Estimates for ideal, clean interfaces

ML-r²SCAN+rVV10 predicts that Pm-3m YB6(110) on Pm-3m TaIr3(100) has a work per unit area to separate the interface into two free surfaces of 4.41 J m⁻².
ML-r²SCAN+rVV10 gives the LaZn5(11-21)/4H SiC(10-10) interface (remark: this method failed a lab check: work of separation) a work per unit area to separate the interface into two free surfaces of 2.67 J m⁻².
ML-r²SCAN+rVV10 predicts that the MoSi2(001)/TiH2(101) interface has a work per unit area to separate the interface into two free surfaces of 2.39 J m⁻².
ML-r²SCAN+rVV10 gives the K3P(0001)/RuGa2(001) interface a work per unit area to separate the interface into two free surfaces of 0.85 J m⁻².
ML-r²SCAN+rVV10 predicts that Fd-3m YRh2(111) on R-3m MgB9N(0001) (remark: this method failed a lab check: work of separation) has a work per unit area to separate the interface into two free surfaces of 4.38 J m⁻².
ML-r²SCAN+rVV10 gives the TaB2(10-11)/WSi2(001) interface a work per unit area to separate the interface into two free surfaces of 2.71 J m⁻².
ML-r²SCAN+rVV10 gives the Pt6Si5(001)/Ti2N(210) interface a work per unit area to separate the interface into two free surfaces of 4.02 J m⁻².
ML-r²SCAN+rVV10 gives I4/mmm WSi2(101) on Cmcm Pd3S(111) a work per unit area to separate the interface into two free surfaces of 3.52 J m⁻².
ML-r²SCAN+rVV10 predicts that the Mn5Ge3(10-10)/Mo(110) interface has a work per unit area to separate the interface into two free surfaces of 3.73 J m⁻².
ML-r²SCAN+rVV10 predicts that Fm-3m NbC(100) on Fm-3m TiC(100) has a work per unit area to separate the interface into two free surfaces of 4.03 J m⁻².
ML-r²SCAN+rVV10 predicts that Cmcm CaAg(001) on Fm-3m CoSi2(111) has a work per unit area to separate the interface into two free surfaces of 2.18 J m⁻².
ML-r²SCAN+rVV10 gives the Pt2Si(101)/PdTe(10-11) interface a work per unit area to separate the interface into two free surfaces of 1.94 J m⁻².
ML-r²SCAN+rVV10 gives F-43m BP(110) on P-3m1 ZrS2(0001) a work per unit area to separate the interface into two free surfaces of 0.33 J m⁻².
ML-r²SCAN+rVV10 gives P42/mnm ZnF2(101) on Cmc21 Al4CO4(010) a work per unit area to separate the interface into two free surfaces of 2.05 J m⁻².
ML-r²SCAN+rVV10 gives I4/mmm TiAl3(112) on Pm-3m ThTe(110) a work per unit area to separate the interface into two free surfaces of 1.98 J m⁻².
ML-r²SCAN+rVV10 gives Pm-3m SrTl(111) on Fd-3m ZnCr2O4(111) (remark: this method failed a lab check: work of separation) a work per unit area to separate the interface into two free surfaces of 2.39 J m⁻².